Values estimated by a neural network for real and hypothetical materials (not calculations).

Formula; Space group; Case; Functional; Remark; Result
amorphous Ti73W16Si11 oxynitride with 9% N; -; -; ML-r2SCAN with HSE06's shift; "a learned potential made the glass; this method failed a lab check"; predicted Tauc bandgap E_g 3.7 eV
Li3Bi3Te2O12; P21; -; ML-r2SCAN; -; ε_∞ (r2SCAN) 4.5
VHoB4; P6/mmm; (10-13) surface; ML-r2SCAN+rVV10; -; E_vac − E_F 3.6 eV
MgZn4InGaO8; R3m; (11-20) face; ML-r2SCAN; -; E_vac − E_VBM 5.9 eV
Ge0.23Sb0.15Te0.56Se0.06 glass; -; -; ML-r2SCAN+rVV10; a learned potential made the glass; mass per unit volume 5.5 g/cm3
Pt5Ga3 on a GaSb(110) substrate; -; -; ML-r2SCAN; -; interfacial energy 0.3 J/m2
TlSbH2Cl8; P-1; Cl vacancy; ML-HSE06; further charges may be stable; (0/−) acceptor level above the valence band 2.2 eV
BiSbTe2; P3m1; (01-11) surface; ML-r2SCAN+D4; -; E_vac − E_VBM 4.8 eV
terbium pyrogermanate; I-42m; -; ML-r2SCAN; without LO-TO splitting; highest optical phonon frequency at Γ 839 1/cm
hafnium yttrium oxynitride glass (Y/(Hf+Y) = 0.29, N/(N+O) = 0.18); -; -; ML-r2SCAN; a learned potential made the glass; dielectric constant κ (static) 21
Ni5P6TeO24; R3; -; ML-r2SCAN+U; -; hole effective mass 15 m₀
YRh on a CdZnTe2(001) substrate; -; -; ML-r2SCAN; -; interfacial energy -0.3 J/m2
Gd2Ta2O7; Fd-3m; (100) face; ML-r2SCAN; -; surface energy σ 1.2 J/m2
In0.1875Al0.625Ga0.1875N/In0.25Al0.625Ga0.125N on a (10−10) ZnO substrate; -; -; ML-HSE06 + spin-orbit coupling; this method failed a lab check; conduction band step from the first layer to the second layer -0.1 eV
Hg0.1875Mg0.8125S/In0.125Al0.625Ga0.25As on GaAs(001); -; -; ML-HSE06 + spin-orbit coupling; this method failed a lab check; valence band step from the second layer to the first layer -1.7 eV
WB on an InAlAs2(001) substrate; -; -; ML-r2SCAN with HSE06 band edges; this method failed a lab check; n-SBH 0.6 eV
aluminum sulfide; Cmc21; (010) face; ML-r2SCAN+rVV10; -; E_vac − E_VBM 6.8 eV
Ni(111) contact to 1L-GaTe; -; -; ML-r2SCAN+rVV10 with HSE06 band edges; this method failed a lab check; n-SBH 0.7 eV
N14H18MgO; C2/c; -; ML-r2SCAN+rVV10; -; m_e* 2.3 m₀
amorphous SiO2–Al3Cd interface; -; -; ML-r2SCAN; a learned potential made the glass; unrelaxed work of separation 0.6 J/m2
InxGa1−xAs (x = 0.5)/HgxCd1−xSe (x = 0.6875) on a (001) InP substrate; -; -; ML-HSE06 + spin-orbit coupling; this method failed a lab check; valence band step from the second layer to the first layer 0.1 eV
Lu0.55Si0.37P0.08O1.77 glass; -; -; ML-r2SCAN with HSE06's shift; "a learned potential made the glass; this method failed a lab check"; predicted Tauc bandgap E_g 6.1 eV
Ba2SnS3; Immm; (001) face, from the bulk band edges; ML-HSE06; -; E_vac − E_VBM 4.0 eV
MnIr(110)/CaTa4O11(10-12) stack; -; -; ML-r2SCAN+rVV10 with HSE06 band edges; this method failed a lab check; n-SBH 1.6 eV
ScMnFe3Sb2O12; I-4m2; -; ML-r2SCAN+U; -; hole effective mass 5 m₀
Zr4CuScN2; P-6m2; -; ML-r2SCAN; -; plasma frequency 2.7 eV
Mg2Au on a diamond(100) substrate; -; -; ML-r2SCAN; -; interfacial energy 4.2 J/m2
Mo2Pd2As; P63/mmc; -; ML-vdW-DF-cx; -; predicted VBM–CBM gap 0.0 eV
UPd6Ge2; P4/mmm; (001) face; ML-RPBE; -; energy of hydrogen adsorption with the revised Perdew–Burke–Ernzerhof (RPBE) functional 0.0 eV
Pd2IrSe2; Ibam; -; ML-r2SCAN; -; shear modulus μ 44 GPa
Td-WTe2 contact to 1L-ZrNCl; -; -; ML-r2SCAN+rVV10; -; unrelaxed work of separation W_sep 0.2 J/m2
film of trigonal La2O3(0001) on Cu2ZnGeSe4(101); -; -; ML-r2SCAN+rVV10 with HSE06 band edges; -; valence band step from the substrate to the film -2.0 eV